Machine-learning estimates, not calculations

1. SiC in P63mc, As hopping via vacancies, 4H, on C's site, paired with a vacancy of C, charge +1: surrogate r2SCAN diffusion barrier 5.12 eV
2. InP, N on interstitial sites in charge state -1, zinc-blende: estimated r2SCAN diffusion barrier 1.52 eV
3. Cu2O, interstitial Ta atom in the +5 charge state, cuprite: ML-r2SCAN energy barrier for diffusion (excluding formation) 1.25 eV
4. ZnO in P63mc, interstitially diffusing Te, q = +2, wurtzite: ML-estimated r2SCAN kinetic barrier to long-range diffusion 0.73 eV
5. Si in Fd-3m, Bi migration by the vacancy mechanism, diamond-cubic, on Si's site, paired with a vacancy of Si, charge -2: ML-predicted r2SCAN migration barrier 1.82 eV
6. Al2O3 in R-3c, Cu migration by the vacancy mechanism, corundum, on Al's site, paired with a vacancy of Al, charge -5: surrogate r2SCAN rate-limiting migration barrier 2.23 eV
7. germanium, Ta on interstitial sites [+3]: ML-HSE06 kinetic barrier to long-range diffusion 1.59 eV
8. rock-salt TiN, Ni_N–V_N complex: estimated r2SCAN migration barrier 3.45 eV
9. TiO2 in I41/amd, In in interstitial configuration carrying total charge +1, anatase: ML-estimated HSE06 rate-limiting migration barrier 0.86 eV
10. ZrO2 in P21/c, migration of interstitial S, monoclinic, charge 0: ML-predicted HSE06 migration enthalpy 1.83 eV
11. ZrSiO4 in I41/amd, 0 state of Pt on interstitial sites, zircon-type: ML-estimated r2SCAN migration enthalpy 0.33 eV
12. hcp Co, Ni on the Co site paired with a Co vacancy: surrogate r2SCAN migration barrier 0.82 eV
13. wurtzite BeO, Na_Be–V_Be complex, q = -3: surrogate r2SCAN activation energy for migration 2.26 eV
14. BAs in F-43m, Pd_i carrying total charge +2, zinc-blende: ML-r2SCAN migration barrier 1.43 eV
15. β-Ga2O3, substitutional Lu on the Ga sublattice diffusing with a Ga vacancy, q = -3: ML-estimated r2SCAN migration energy 2.13 eV
16. fluorite CaF2, As(i)(-1): ML-HSE06 migration barrier 0.62 eV